Neural-network predictions for materials that may not exist

Cr2Co5Ru (No. 38) by ML-r2SCAN → G-modulus 98 GPa